These calculated values have been blurred a little, so none is exact

According to approximate HSE06, a nearest-neighbor pair of Nb at a Hf site and Mg on the Hf site in monoclinic HfO2 (remark: the host may rearrange around Mg_Hf–Nb_Hf(+1)) has a thermodynamic +1/-1 level above the valence band of 1.46 eV.

According to approximate HSE06, the H interstitial next to a vacancy on the O sublattice in HfZrO4 (Pc) (an ordered alloy) has a -2/-3 level relative to the VBM of 5.48 eV.

At the approximate HSE06 level, the Fe_Ga-Ge_Ga complex in β-Ga2O3 (C2/m) shows a +2/+1 thermodynamic level (from VBM) of -0.06 eV.

At the approximate HSE06 level, a single C atom replacing N and Si on the Ga sublattice side by side in alpha-GaN shows a location of ε(+1/0) above the valence band edge of 0.43 eV.

At the approximate HSE06 level, substitutional Ca on the La sublattice beside Ca in place of one La atom in rhombohedral LaAlO3 shows a ε(0/-1) above the valence band maximum of 0.38 eV.

According to approximate HSE06, one Ge atom in place of a host Al atom adjacent to a single Cl atom replacing O in α-Al2O3 has a ε(+2/0) above the valence band maximum of 4.83 eV.

At the approximate HSE06 level, C on Si's site next to a vacancy of Si in 4H-SiC (remark: C_Si–v_Si can rearrange into a lower defect) shows a -2/-3 thermodynamic level (from VBM) of 2.6 eV.

At the approximate HSE06 level, a complex of beryllium replacing a boron atom and nitrogen substituting for boron in bulk hexagonal BN shows a transition level above valence band (0/-1) of 3.31 eV.

At the approximate HSE06 level, N on O's site next to Si on Hf's site in zircon-type HfSiO4 shows a transition level above valence band (+1/0) of 2.01 eV.

According to approximate HSE06, Ti on Zr's site next to interstitial O in monoclinic ZrO2 has a transition level above valence band (0/-2) of 2.75 eV.

According to approximate HSE06, the C_O-F_O pair in bixbyite In2O3 (Ia-3) has a transition level above valence band (+3/+1) of 2.36 eV.

According to approximate HSE06, an O atom occupying a N site next to O replacing a N atom in β-Si3N4 has a E(+2/0) − E_VBM of 3 eV.

According to approximate HSE06, a complex of N at an O site and a H_i interstitial in α-quartz GeO2 (P3121) has a thermodynamic +2/+1 level above the valence band of 0.45 eV.

At the approximate HSE06 level, an Al_Ga substitution paired with a V_In vacancy in InGaZnO4 (P2/m) (an ordered alloy) (remark: the host may rearrange around Al_Ga–v_In(0); Al_Ga–v_In(-2) can rearrange into a lower defect; Al_Ga–v_In can rearrange into a lower defect) shows a 0/-2 level, VBM-referenced of 1.41 eV.

At the approximate HSE06 level, a V_Ga vacancy in zinc-blende GaP (remark: v_Ga can rearrange into a lower defect) shows a position of the -2/-3 level above the VBM of 1.13 eV.

According to approximate HSE06, Al replacing a Sn atom next to Ga on the Sn site in rutile SnO2 (P42/mnm) (remark: the host may rearrange around Al_Sn–Ga_Sn(+1); a lower state of Al_Sn–Ga_Sn(+1) may be missing) has a E(+1/-1) − E_VBM of 1.48 eV.

At the approximate HSE06 level, the Zr_Al-Zr_Al complex in wurtzite AlN shows a transition level above valence band (+2/+1) of 3.19 eV.